At the ML-r2SCAN meta-GGA level, PON [Ima2] shows an estimated volume deformation potential of the minimum direct band gap of -3.6 eV.
At the ML-r2SCAN meta-GGA level, Pd$_9$Cu$_9$Ta$_4$Y$_2$ [Cmcm] shows a C66 of 64 GPa.
At the ML-r2SCAN+rVV10 level, Fm$\bar{3}$m PbF$_2$(111)/Fm$\bar{3}$m MgO(100) shows an interfacial dipole energy of 0.1 eV.
According to ML-r2SCAN meta-GGA, Sr$_4$B$_6$S$_{12}$Se [I$\bar{4}$3m] has a max. longitudinal piezo coefficient e of 0.3 C/m2.
At the ML-r2SCAN meta-GGA level, Ga$_3$Be$_2$Nd [P6/mmm] shows a CIELAB lightness of 81.
According to ML-r2SCAN+rVV10, Cmcm Nb$_2$B$_3$(010)/R$\bar{3}$m LaCuO$_2$(01$\bar{1}$2) has a shortest distance across the interface of 2.0 Å.
At the ML-r2SCAN meta-GGA level, Rh$_3$Pd$_4$GaZn$_3$Sc$_8$ [P$\bar{6}$2m] shows an ε″ (interband, 3 eV) of 13.
At the ML-r2SCAN meta-GGA level, Pt$_4$IrHf [C2/m] (remark: probably metallic, and in good metals electrons carry most of the heat) shows a κ$_{min}$ of 0.80 W/m-K.